Neural-network predictions for real and hypothetical materials

[ML-r2SCAN+U] monoclinic CoTaO4 (space group C2/m): mean linear CTE at 300 K = 3 10⁻⁶/K
[ML-r2SCAN] hexagonal ScNbSe2 (space group P6_3/mmc): unscreened plasma frequency = 1.8 eV
[ML-HSE06 + SOC] InAlAs (In content 18.75%)/In0.125Al0.625Ga0.25As0.5Sb0.5 heterojunction, coherently strained to (001)-oriented GaAs0.375Sb0.625 (remark: this method failed a lab check): VBM of the first layer relative to the second layer = -0.4 eV
[an ML model of a dielectric-dependent hybrid + SOC] LaGaO3/BaTiO3 heterojunction, coherently strained to (001)-oriented PrScO3 (remark: this method failed a lab check): CBM of the second layer relative to the first layer = -2.0 eV
[ML-HSE06 + SOC] In0.5625Ga0.4375As0.6875Sb0.3125/InGaP (In content 75%) heterojunction, coherently strained to (001)-oriented GaSb (remark: this method failed a lab check): VBM of the first layer relative to the second layer = 0.4 eV
[ML-r2SCAN] amorphous B69Ti31 oxide (remark: a learned potential made the glass): low-frequency dielectric constant = 8
[ML-r2SCAN, quasi-harmonic to first order] orthorhombic KLaSiO4 (space group Pnma): αV/3 at 300 K (r2SCAN) = 12 10⁻⁶/K
[ML-r2SCAN+rVV10] monoclinic RbSr3Br7 (space group C2/m): electron effective mass m* = 0.4 m₀